Calculated results with some random noise added

Task: estimate the approximate r2SCAN result for K(i) in charge state +1 in 4H-SiC (remark: r2SCAN's barrier changed by -0.42 eV from the smaller supercell to the larger, so it may not be converged in the cell's size; At the highest saddle the closed shell isn't the lowest electronic state).
Answer: migration barrier (within the (0 0 1) plane) 1.59 eV

Task: estimate the approximate r2SCAN result for the interstitial Na atom in charge state +1 in LaAlO3 (R-3c) (rhombohedral).
Answer: kinetic barrier to long-range diffusion (in all three dimensions) 1.08 eV

Q: What does approximate HSE06 give for Br(i)^-1 in WS2 (bulk 2H) (remark: r2SCAN's barrier changed by -0.40 eV from the smaller supercell to the larger, so it may not be converged in the cell's size)?
A: The rate-limiting migration barrier (within the (0 0 1) plane) is 1.25 eV.

Q: What does approximate r2SCAN give for Al_Zn with a neighbouring V_Zn in charge state -1 in zinc-blende ZnS?
A: The hopping barrier for long-range diffusion (in all three dimensions) is 1.63 eV.

Q: What does approximate r2SCAN give for the -1 state of diffusing B interstitials in La2O3 (hexagonal, unpaired electrons: 2) (remark: If the spin changes on the way, to 0 unpaired electrons, the barrier in r2SCAN could be as low as 1.32 eV; If the spin changes on the way, to 0 unpaired electrons, the barrier in HSE06 could be as low as 1.39 eV)?
A: The long-range migration barrier (within the (0 0 1) plane) is 1.76 eV.

Task: estimate the approximate HSE06 result for Ni atom at an interstitial site carrying total charge 0 in bulk hexagonal BN.
Answer: long-range migration barrier (within the (0 0 1) plane) 0.16 eV

Q: What does approximate HSE06 give for the -3 state of substitutional Na on the Ca sublattice diffusing with a Ca vacancy in CaF2 (fluorite-type) (remark: The guest and the vacancy have formal charges of one sign, so they may repel, and be kept together only by the definition)?
A: The activation energy for migration (in all three dimensions) is 2.25 eV.

Task: estimate the approximate r2SCAN result for interstitial C diffusion in Mo (Im-3m) (bcc).
Answer: migration energy (in all three dimensions) 0.78 eV

Task: estimate the approximate r2SCAN result for interstitial Au atoms in the +3 charge state in TiO2 (P42/mnm) (rutile) (remark: The test that the top is a first-order saddle didn't settle).
Answer: energy barrier for diffusion (excluding formation) (along [0 0 1]) 0.86 eV

Q: What does approximate r2SCAN give for Pd in interstitial configuration with charge +2 in β-Ga2O3?
A: The migration barrier (along [0 1 0]) is 0.82 eV.

Q: What does approximate HSE06 give for the interstitial Br atom with charge +1 in Si (diamond-cubic) (remark: The program warned of excitonic_instability at the lowest form or on the highest hop, so an electronic state may not be the lowest; At the highest saddle the closed shell isn't the lowest electronic state; If the spin changes on the way, to 2 unpaired electrons, the barrier in r2SCAN in the smaller cell could be as low as 1.60 eV)?
A: The diffusion barrier (in all three dimensions) is 2.43 eV.

Q: What does approximate HSE06 give for Si migration by the interstitial mechanism in InGaAs2 (P-4m2) (ordered zinc-blende, charge +2)?
A: The migration enthalpy (within the (0 0 1) plane) is 0.95 eV.

Task: estimate the approximate HSE06 result for the 0 state of Sn interstitial in wurtzite AlN (remark: r2SCAN's barrier changed by +0.33 eV from the smaller supercell to the larger, so it may not be converged in the cell's size).
Answer: kinetic barrier to long-range diffusion (within the (0 0 1) plane) 0.82 eV

Task: estimate the approximate r2SCAN result for Si(Ta) diffusing via V(Ta) in TaC (rock-salt) (remark: The lowest form has the vacancy as far from the guest as the definition allows, so they may repel, and be kept together only by the definition).
Answer: kinetic barrier to long-range diffusion (in all three dimensions) 4.24 eV

Q: What does approximate HSE06 give for mobile interstitial Br [+1] in rhombohedral LiTaO3?
A: The hopping barrier for long-range diffusion (along [1 2 -1]) is 1.04 eV.

Q: What does approximate HSE06 give for the +1 state of the Au interstitial in GaAs (zinc-blende)?
A: The migration barrier (in all three dimensions) is 0.21 eV.

Task: estimate the approximate r2SCAN result for O interstitial in Ag (Fm-3m) (fcc).
Answer: hopping barrier for long-range diffusion (in all three dimensions) 0.28 eV

Task: estimate the approximate r2SCAN result for calcium hopping via vacancies in Y2O3 (Ia-3) (bixbyite, on Y's site, paired with a vacancy of Y, charge -4) (remark: The guest and the vacancy have formal charges of one sign, so they may repel, and be kept together only by the definition).
Answer: migration energy (in all three dimensions) 2.57 eV

Q: What does approximate r2SCAN give for the interstitial Pt atom [0] in zircon, ZrSiO4?
A: The migration barrier (along [0 0 1]) is 0.48 eV.

Q: What does approximate r2SCAN give for W_i^+6 in HfZrO4 (ordered ferroelectric) (remark: r2SCAN's barrier changed by -1.08 eV from the smaller supercell to the larger, so it may not be converged in the cell's size; In r2SCAN a form with the displaced host atom further from the guest, or the host further rearranged, lies up to 0.8 eV below the lowest compact form; The r2SCAN search in 96 sites also met a path whose top is at only about 2.0 eV)?
A: The migration barrier (along [0 0 1]) is 2.88 eV.

Q: What does approximate HSE06 give for the +1 state of mobile interstitial Li in zinc-blende CdTe?
A: The migration barrier (in all three dimensions) is 0.38 eV.

Q: What does approximate r2SCAN give for He on interstitial sites in charge state 0 in YOF (rhombohedral)?
A: The long-range migration barrier (within the (0 0 1) plane) is 2.04 eV.

Q: What does approximate HSE06 give for C_i in the +2 charge state in GaP (F-43m) (zinc-blende)?
A: The kinetic barrier to long-range diffusion (in all three dimensions) is 1.41 eV.

Q: What does approximate r2SCAN give for interstitial Al diffusion in ZnSe (F-43m) (zinc-blende, charge +3) (remark: In r2SCAN a form with the displaced host atom further from the guest, or the host further rearranged, lies up to 0.2 eV below the lowest compact form)?
A: The energy barrier for diffusion (excluding formation) (in all three dimensions) is 1.87 eV.

Q: What does approximate r2SCAN give for Li migration by the interstitial mechanism in GaSb (F-43m) (zinc-blende, charge +1)?
A: The migration enthalpy (in all three dimensions) is 0.18 eV.

Task: estimate the approximate HSE06 result for N interstitial in charge state -3 in HfSiO4 (I41/amd) (zircon-type).
Answer: migration barrier (along [0 1 0]) 1.49 eV

Q: What does approximate r2SCAN give for S substituting O and migrating via a O vacancy [+2] in bixbyite In2O3?
A: The migration barrier (in all three dimensions) is 1.64 eV.

Task: estimate the approximate HSE06 result for diffusing Hf interstitials in charge state +1 in ZnTe (zinc-blende, unpaired electrons: 3) (remark: The search reached its limit of time before it had tried every likely hop, so a lower path is likelier than usual; If the spin changes on the way, to 1 unpaired electrons, the barrier in r2SCAN could be as low as 0.99 eV).
Answer: diffusion barrier (in all three dimensions) 1.68 eV

Q: What does approximate r2SCAN give for interstitial palladium diffusion in Ge (Fd-3m) (diamond-cubic, charge 0)?
A: The migration energy (in all three dimensions) is 0.18 eV.

Q: What does approximate HSE06 give for migration of interstitial Au in HfO2 (P21/c) (monoclinic, charge +3)?
A: The migration barrier (in all three dimensions) is 3.88 eV.

Q: What does approximate HSE06 give for the 0 state of the interstitial C atom in InP (F-43m) (zinc-blende, unpaired electrons: 2) (remark: If the spin changes on the way, to 0 unpaired electrons, the barrier in r2SCAN could be as low as 1.05 eV; If the spin changes on the way, to 0 unpaired electrons, the barrier in HSE06 could be as low as 1.12 eV)?
A: The migration energy (in all three dimensions) is 1.62 eV.

Q: What does approximate r2SCAN give for He atom at an interstitial site in TaN (WC-type)?
A: The diffusion barrier (along [0 0 1]) is 0.89 eV.